ML-r2SCAN meta-GGA predicts that the (100) face of ZnPd5Si (space group P4/mmm) has a mean in-plane tensile surface stress of 1.4 N/m.